Approximate values from a learned model for possibly hypothetical materials (not simulated directly)

[ML-DFT-r2SCAN] orthorhombic CaSr3Ge2 (No. 26) (remark: without LO-TO splitting): highest phonon wavenumber at q = 0 (without LO–TO splitting) = 187 cm-1
[ML-DFT-r2SCAN] hexagonal Mo2GaC (No. 194), neutral V_Mo center, Mo-rich: ΔEf = 1.05 eV
[ML-DFT-r2SCAN] monoclinic Al3NbO6 (No. 14): me* = 3.4 m₀
[ML-r2SCAN with HSE06 band edges] MoNi3/ZnO(000-1) stack (remark: this method failed a lab check): n-type Schottky barrier = 0.16 eV
[ML-r2SCAN+rVV10 with HSE06 band edges] hexagonal MgB2(10-11)/trigonal CuScS2(11-20) stack (remark: this method failed a lab check): n-type Schottky barrier = 0.56 eV
[ML-r2SCAN+rVV10 with HSE06 band edges] rhombohedral NaYS2(0001) covered by orthorhombic Ag2SO4(001): valence band lineup (Ag2SO4 measured from NaYS2) = -0.79 eV
[ML-r2SCAN+rVV10 with HSE06 band edges] cubic YZn(110)/cubic GaP(110) stack (remark: this method failed a lab check): n-type Schottky barrier = 1.00 eV
[ML-DFT-r2SCAN] tetragonal La2Cu4Fe3Sn (No. 115): predicted band gap = 0.00 eV
[ML-r2SCAN+rVV10] (110) orthorhombic cesium triiodide surface (No. 62): surface formation energy = 0.17 J m⁻²
[ML-DFT-r2SCAN] SiNH glass (atomic ratio Si:N:H = 74:20:6, density 2.048 g/cm³) (remark: a learned potential made the glass): static k value = 12.9
[ML-DFT-r2SCAN] monoclinic Ti4CAs3 (No. 8): E_form = -0.96 eV atom⁻¹
[ML-r2SCAN+rVV10] monolayer BiOCl supported on PtTe: unrelaxed W_sep = 0.23 J m⁻²
[ML-DFT (LDA)] (100) monoclinic GaF6N3 surface (No. 11): surface formation energy = 0.09 J m⁻²
[ML-r2SCAN+rVV10] Fe(110) on CeO2(111) (fluorite structure) (remark: this method failed a lab check): separation work = 2.23 J m⁻²
[ML-DD-RSH-CAM with spin-orbit coupling] tetragonal BeMgHf2P4 (No. 82): predicted band gap = 1.20 eV
[ML-r2SCAN with HSE06 band edges] Pt on SiGe(001) (remark: this method failed a lab check): n-type Schottky barrier = 0.82 eV
[ML-DFT-r2SCAN] Hf6CO5 (C2/m), neutral O vacancy, O-rich: ΔEf = 5.12 eV
[ML-DFT-r2SCAN] LaScAlOx glass (La:Sc:Al = 36:36:28) (remark: a learned potential made the glass): formation energy = -3.47 eV atom⁻¹
[ML-HSE06 + spin-orbit coupling] Si0.9375Ge0.0625/Si0.46875Ge0.53125 heterojunction (substrate: Si0.75Ge0.25(110)) (remark: this method failed a lab check): conduction band lineup (Si0.46875Ge0.53125 measured from Si0.9375Ge0.0625) = 0.21 eV
[ML-r2SCAN+rVV10] Ta0.38Si0.34Nb0.2Pb0.08Ox glass (remark: a learned potential made the glass): formation energy = -2.89 eV atom⁻¹
[ML-DFT-r2SCAN] silicon titanium oxynitride glass (Si0.7Ti0.3O0.959N0.694) (remark: a learned potential made the glass): static k value = 10.2
[ML-r2SCAN with HSE06 band edges] Nb3Ga/ZnO(000-1) stack (remark: this method failed a lab check): n-type Schottky barrier = 0.10 eV
[ML-r2SCAN+rVV10] graphite-structured C(0001) with an Al(111) overlayer (remark: this method failed a lab check): separation work = 0.35 J m⁻²
[ML-DFT-HSE06] monoclinic ScIn2(BO3)3 (No. 15): electronic part of the relative permittivity (εel) = 3.35